Rough figures, taken from calculations and perturbed at random

crystal	symmetry	case	theory	remark	result
monoclinic HfO2	-	nearest-neighbor pair of a H_i interstitial and calcium on the hafnium site	approximate HSE06	the host may rearrange around Ca_Hf–H_i(+1); the host may rearrange around Ca_Hf(0)	association energy for Ca_Hf(0) + H_i(+1) → Ca_Hf–H_i(+1) 0.73 eV
θ-Al2O3	-	1NN complex of a single H interstitial with one H atom in an interstitial position	approximate HSE06	-	binding energy when E_F lies at mid-gap -0.35 eV
4H-SiC	P63mc	nearest-neighbour configuration of the C monovacancy and F on the C sublattice	approximate HSE06	at or just beyond a band edge in HSE06	depth of the +4/+3 level below the CBM 3.26 eV